C8H12MgN2O8 (space group #14) / ML-r²SCAN and r²SCAN+rVV10 / ε∞ 2.57